Estimated by a model fitted to DFT

When a SrCaSn(001)/WSe2(0001) stack is calculated with surrogate r2SCAN+rVV10, the ideal work of separation is 0.57 J/m2. When the Be(0001)/Ca-terminated CaTiO3(010) (orthorhombic perovskite structure) interface is calculated with surrogate r2SCAN+rVV10 (remark: this method failed a lab check: a work of adhesion's change between two substrates), the ideal work of separation is 1.13 J/m2.